Estimated by a model fitted to DFT

Mo (110) on top of Nb-terminated NbB2 (0001) by surrogate r²SCAN+rVV10 (remark: this method has passed no lab check, and failed one on pairs that react) => ideal work of separation (W_sep) 5.51 J/m2
Fm-3m NbN(100) on P4/mmm MnPt(101) by surrogate r²SCAN+rVV10 => separation work 2.25 J/m2
film of Nb2AlC (0001) (P63/mmc) on CrO2 (110) (P42/mnm) by surrogate r²SCAN+rVV10 => separation work 3.92 J/m2
film of ThRh3 (100) (Pm-3m) on CdGeAs2 (110) (I-42d) by surrogate r²SCAN+rVV10 (remark: this method failed a lab check: work of separation) => separation work 3.66 J/m2
film of TaAs (001) (I41md) on Pd2Ge (10-10) (P-62m) by surrogate r²SCAN+rVV10 => separation work 4.5 J/m2
film of Mo5Ge3 (100) (I4/mcm) on V2AlC (0001) (P63/mmc) by surrogate r²SCAN+rVV10 => separation work 3.63 J/m2
film of V3Si (110) (Pm-3n) on Ru5Si3 (110) (Pbam) by surrogate r²SCAN+rVV10 => separation work 5.65 J/m2
Bi (0001) on top of NaF (110) by surrogate r²SCAN+rVV10 (remark: this method failed a lab check: a work of adhesion's change between two substrates) => ideal work of separation (W_sep) 0.21 J/m2
film of KSnAs (10-10) (P63mc) on InAs (110) (F-43m) by surrogate r²SCAN+rVV10 => separation work 0.66 J/m2
film of Hf3AlN (001) (Cmcm) on GaN (111)B (F-43m) by surrogate r²SCAN+rVV10 (remark: this method failed a lab check: work of separation) => separation work 4.02 J/m2
film of Li (110) (Im-3m) on LaNbO4 (110) (C2/c) by surrogate r²SCAN+rVV10 (remark: this method failed a lab check: work of separation) => separation work 1.17 J/m2
film of Ni2In3 (10-10) (P-3m1) on Cu (100) (Fm-3m) by surrogate r²SCAN+rVV10 => separation work 2.61 J/m2
film of BaWO4 (001) (I41/a) on MoSe2 (0001) (P63/mmc) by surrogate r²SCAN+rVV10 => separation work 0.34 J/m2
film of Cd (10-10) (P63/mmc) on Pd4Se (110) (P-421c) by surrogate r²SCAN+rVV10 => separation work 3.12 J/m2
Pm-3m LaZn(111) on P63/mmc Ti2AlC(0001) by surrogate r²SCAN+rVV10 => separation work 2.94 J/m2
film of ThP (100) (Fm-3m) on BeTe (100) (F-43m) by surrogate r²SCAN+rVV10 (remark: this method failed a lab check: work of separation) => separation work 1.49 J/m2
Fd-3m LaPt2(110) on Cmcm LaRh(010) by surrogate r²SCAN+rVV10 => separation work 2.46 J/m2
film of CaCl2 (110) (Pnnm) on GaSb (110) (F-43m) by surrogate r²SCAN+rVV10 => separation work 0.28 J/m2
R-3m CuRhO2(01-12) on F-43m AlSb(100) by surrogate r²SCAN+rVV10 => separation work 1.73 J/m2
I4/mcm SrS2(001) on I41/amd ZrSiO4(110) by surrogate r²SCAN+rVV10 => separation work 0.91 J/m2
film of ZrB2 (11-20) (P6/mmm) on MnPt (001) (P4/mmm) by surrogate r²SCAN+rVV10 => separation work 3.85 J/m2
film of TaTe2 (20-1) (C2/m) on Cu3Al (001) (Pmmn) by surrogate r²SCAN+rVV10 => separation work 0.94 J/m2
film of Ba4As2O (110) (I4/mmm) on CuRhO2 (10-14) (R-3m) by surrogate r²SCAN+rVV10 => separation work 2.02 J/m2
film of CoGe2 (201) (Cmce) on ScPt (110) (Pm-3m) by surrogate r²SCAN+rVV10 => separation work 2.52 J/m2
P63/mmc Cr2AlC(0001) on Fm-3m Co2MnGe(100) by surrogate r²SCAN+rVV10 => separation work 5.58 J/m2
CoAl (110) on top of VC (001) by surrogate r²SCAN+rVV10 (remark: this method has passed no lab check, and failed one on pairs that react) => ideal work of separation (W_sep) 2.79 J/m2
film of Cu (100) (Fm-3m) on HfO2 (111) (Fm-3m) by surrogate r²SCAN+rVV10 (remark: this method failed a lab check: work of separation) => separation work 0.97 J/m2
film of Cu2MgSiSe4 (010) (Pmn21) on Ca4As2O (101) (I4/mmm) by surrogate r²SCAN+rVV10 => separation work 0.92 J/m2
film of TiSb2 (101) (I4/mcm) on KBr (110) (Fm-3m) by surrogate r²SCAN+rVV10 (remark: this method failed a lab check: work of separation) => separation work 0.52 J/m2
Fm-3m ScSe(100) on I4/mmm MoSi2(110) by surrogate r²SCAN+rVV10 => separation work 1.95 J/m2
Pnma PtSi(011) on P42/mnm MoO2(100) by surrogate r²SCAN+rVV10 => separation work 1.4 J/m2
film of SrRuO3 (100) (Pnma) on KMgH3 (110) (Pm-3m) by surrogate r²SCAN+rVV10 (remark: this method failed a lab check: work of separation) => separation work 2.9 J/m2